# Estimates from a network trained on simulations for real and hypothetical materials (not calculations)

Y3Mg2VSe8 in R-3m, at 300 K | ML-r²SCAN | Γ_4ph as a percentage of Γ_total for heat-carrying phonons 7.9
BaSrY4Th2Te12 in P21, at 300 K | ML-r2SCAN+rVV10 | Γ_4ph as a percentage of Γ_total for heat-carrying phonons 9.1
calcium magnesium silicide in F-43m, at 300 K | ML-r²SCAN | Γ_4ph as a percentage of Γ_total for heat-carrying phonons 5.78
Mn2GeO6 in P-31m, at 300 K | ML-r²SCAN | Γ_4ph as a percentage of Γ_total for heat-carrying phonons 2.33
CaZn2CrN4 in Pmn21, at 300 K | ML-r²SCAN | Γ_4ph as a percentage of Γ_total for heat-carrying phonons 6.2
Ba3Mg2ZnS3O3 in P-1, at 300 K | ML-r²SCAN | Γ_4ph as a percentage of Γ_total for heat-carrying phonons 9.3
MgAl2SiN4 in I-42m, at 300 K | ML-r²SCAN | Γ_4ph as a percentage of Γ_total for heat-carrying phonons 1.87
bismuth(III) phosphate in I41/a, at 300 K | ML-r²SCAN | Γ_4ph as a percentage of Γ_total for heat-carrying phonons 13.7